Approximate values: calculated results with some random noise added.

Applied to R-3m RbDyO2(10-11) on F-43m ZnSe(110) (remark: 4f levels left out), approximate r2SCAN+rVV10 with HSE06 band edges gives the valence offset (film less substrate) as -0.80 eV.
The entry for P-4m2 InGaP2(100) [zincblende (110)] on R-3c AlF3(10-14) records the approximate r2SCAN+rVV10 with HSE06 band edges valence offset (film less substrate) as 6.97 eV.
What does approximate r2SCAN+rVV10 with HSE06 band edges give for the valence offset (film less substrate) of Cmc21 K2Se3(110) on P4mm PbTiO3(100)? 0.59 eV.
Approximate r2SCAN+rVV10 with HSE06 band edges | a film of defect chalcopyrite ZnIn2Te4(100) on cubic BP(100) | valence offset (film less substrate) | about 0.04 eV
Based on approximate r2SCAN+rVV10 with HSE06 band edges, the valence offset (film less substrate) for a film of orthorhombic LaAsTe(001) on cubic Rb3AuO(110) is estimated at about 0.7 eV.
When a film of cubic Cs2PtCl6(110) on cubic InAs(110) is treated with approximate r2SCAN+rVV10 with HSE06 band edges, the valence offset (film less substrate) is -2.3 eV.
Result for a film of perovskite YScO3(110) on ilmenite-type CaSnO3(0001), approximate r2SCAN+rVV10 with HSE06 band edges level, valence offset (film less substrate): 1.09 eV.
We report the approximate r2SCAN+rVV10 with HSE06 band edges valence offset (film less substrate) for a film of zircon-type ZrSiO4(100) on tetragonal Bi2O2Se(101) as about -4.6 eV.
Applied to a film of trigonal CaI2(0001) on hexagonal BN(0001), approximate r2SCAN+rVV10 with HSE06 band edges gives the valence offset (film less substrate) as about -0.09 eV.
The approximate r2SCAN+rVV10 with HSE06 band edges value of the valence offset (film less substrate) for a film of cubic GaAs(110) on cubic SiC2N4(110) is about 3.20 eV.
With the approximate r2SCAN+rVV10 with HSE06 band edges functional, the valence offset (film less substrate) for a film of cubic CdS(110) on cubic BaZrO3(110) works out to 1.30 eV.
Note on a film of zircon-type ZrSiO4(100) on hexagonal MoSe2(0001): valence offset (film less substrate) with approximate r2SCAN+rVV10 with HSE06 band edges is about -3.82 eV.
Q: What is the approximate r2SCAN+rVV10 with HSE06 band edges valence offset (film less substrate) for a film of triclinic HfZrO4(001) [baddeleyite (001)] on tetragonal WO3(001)? A: 1.28 eV.
The approximate r2SCAN+rVV10 with HSE06 band edges data give the valence offset (film less substrate) for a film of hexagonal CdS(11-20) on tetragonal AlInP2(100) [zincblende (110)] as about -0.93 eV.
If you need the valence offset (film less substrate) for Fm-3m GeTe(110) on Pmc21 AlInN2(100) [wurtzite (11-20)], approximate r2SCAN+rVV10 with HSE06 band edges gives 1.57 eV.
Turning to a film of tetragonal Zr3GeO8(001) on tetragonal ZnP2(001), the approximate r2SCAN+rVV10 with HSE06 band edges valence offset (film less substrate) amounts to -2.9 eV.
Next is R3c BiFeO3(11-20) on Pnma LaCrO3(100), where approximate r2SCAN+rVV10 with HSE06 band edges puts the valence offset (film less substrate) at 0.22 eV.
